Machine-learning estimates, not calculations

{"compound": "monoclinic HfO2", "space_group": "P21/c", "system": "Cu on Hf's site next to Y on Hf's site", "method": "ML-estimated HSE06 hybrid DFT", "remark": "shallow levels aren't counted", "(0/−) charge transition level above the VBM [eV]": 0.89}
{"compound": "alpha-aluminum(III) oxide", "system": "Lu-N pair (Lu_Al–N_O)", "method": "ML-estimated HSE06 hybrid DFT", "association energy (Fermi level at the valence band maximum, > 0 is attractive) [eV]": 0.52}
{"compound": "4H-carborundum", "space_group": "P6₃mc", "system": "Te-Li pair (Te_Si–Liᵢ)", "method": "ML-HSE06 hybrid DFT", "association energy (Fermi level at the conduction band minimum, > 0 is attractive) [eV]": 1}
{"compound": "wurtzite GaN", "space_group": "P63mc", "system": "Cl on N's site next to In on Ga's site", "method": "ML-predicted HSE06 hybrid DFT", "association energy (Fermi level in the middle of the gap, > 0 is attractive) [eV]": -0.05}